Estimated by a model fitted to DFT

According to ML-estimated r2SCAN+rVV10, Pnma GdAlO3(100) on Fm-3m RbI(110) has a work per unit area to separate the interface into two free surfaces of 0.5 J/m^2.
At the ML-estimated r2SCAN+rVV10 level, a film of cubic HoTl (110) on orthorhombic ScSi (010) shows a work per unit area to separate the interface into two free surfaces of 1.9 J/m^2.
According to ML-estimated r2SCAN+rVV10, Mo (110) on a VSi-ended V3Si (001) substrate (remark: this method has passed no lab check, and failed one on pairs that react) has a reversible work per unit area to separate the interface into two free surfaces of 5.1 J/m^2.
According to ML-estimated r2SCAN+rVV10, a film of orthorhombic YSi (001) on TiSi2 (010) [Cmcm] has a work per unit area to separate the interface into two free surfaces of 2.2 J/m^2.
At the ML-estimated r2SCAN+rVV10 level, Sn (100) on a S-ended Ti2SC (0001) substrate (remark: this method has passed no lab check, and failed one on pairs that react) shows a reversible work per unit area to separate the interface into two free surfaces of 1.1 J/m^2.
According to ML-estimated r2SCAN+rVV10, a film of monoclinic Hf2Te (100) on rock-salt HoS (100) has a work per unit area to separate the interface into two free surfaces of 1.2 J/m^2.
According to ML-estimated r2SCAN+rVV10, a film of tetragonal Sm2O2Te (101) on fluorite CaF2 (111) has a work per unit area to separate the interface into two free surfaces of 0.7 J/m^2.
According to ML-estimated r2SCAN+rVV10, a film of cubic Ti2C (100) on cubic KMnF3 (100) (remark: this method failed a lab check: work of separation) has a work per unit area to separate the interface into two free surfaces of 2.7 J/m^2.
According to ML-estimated r2SCAN+rVV10, Cmcm VB(010) on Fm-3m MgO(100) (remark: this method failed a lab check: work of separation) has a work per unit area to separate the interface into two free surfaces of 3.1 J/m^2.
According to ML-estimated r2SCAN+rVV10, a film of pyrite-type CuS2 (100) on tetragonal BaWO4 (001) (remark: this method failed a lab check: work of separation) has a work per unit area to separate the interface into two free surfaces of 0.6 J/m^2.
According to ML-estimated r2SCAN+rVV10, R-3c LaAlO3(0001) on P-3m1 SrMg2As2(10-11) has a work per unit area to separate the interface into two free surfaces of 0.7 J/m^2.
According to ML-estimated r2SCAN+rVV10, Fd-3m ZrMo2(100) on Pm-3m ZrRu(100) has a work per unit area to separate the interface into two free surfaces of 4.9 J/m^2.
According to ML-estimated r2SCAN+rVV10, a film of hexagonal Sr (10-11) on bcc Li (111) has a work per unit area to separate the interface into two free surfaces of 0.8 J/m^2.
According to ML-estimated r2SCAN+rVV10, a film of bcc Na (100) on trigonal TiS2 (0001) (remark: this method failed a lab check: work of separation) has a work per unit area to separate the interface into two free surfaces of 1.3 J/m^2.
At the ML-estimated r2SCAN+rVV10 level, a film of α-Ga (100) on orthorhombic Pt3Ge2 (101) shows a work per unit area to separate the interface into two free surfaces of 2 J/m^2.
According to ML-estimated r2SCAN+rVV10, a film of hexagonal YCu5 (10-10) on rhombohedral CrBr3 (0001) (remark: this method failed a lab check: work of separation) has a work per unit area to separate the interface into two free surfaces of 0.5 J/m^2.
According to ML-estimated r2SCAN+rVV10, a film of cubic LaNi2 (100) on orthorhombic Ba2ZnSb2 (010) (remark: this method failed a lab check: work of separation) has a work per unit area to separate the interface into two free surfaces of 1.4 J/m^2.
At the ML-estimated r2SCAN+rVV10 level, CoAl (110) on a La2SiO5 (−101) substrate (remark: this method failed a lab check: a work of adhesion's change between two substrates) shows a reversible work per unit area to separate the interface into two free surfaces of 1.3 J/m^2.
According to ML-estimated r2SCAN+rVV10, a film of bcc Na (100) on hexagonal Ti2GaC (0001) has a work per unit area to separate the interface into two free surfaces of 1.3 J/m^2.
At the ML-estimated r2SCAN+rVV10 level, Im-3m V(100) on Pnma IrGe(011) shows a work per unit area to separate the interface into two free surfaces of 4.5 J/m^2.
At the ML-estimated r2SCAN+rVV10 level, a film of rock-salt TbAs (100) on sulvanite-type Cu3VSe4 (100) (remark: this method failed a lab check: work of separation) shows a work per unit area to separate the interface into two free surfaces of 1 J/m^2.
At the ML-estimated r2SCAN+rVV10 level, a film of cubic LuRh2 (111) on hexagonal Ru (10-10) shows a work per unit area to separate the interface into two free surfaces of 4.5 J/m^2.
According to ML-estimated r2SCAN+rVV10, a film of tetragonal Hf3Si2 (110) on cubic La (111) has a work per unit area to separate the interface into two free surfaces of 3.2 J/m^2.
At the ML-estimated r2SCAN+rVV10 level, a film of hexagonal Co (10-10) on orthorhombic V2B3 (111) shows a work per unit area to separate the interface into two free surfaces of 3.9 J/m^2.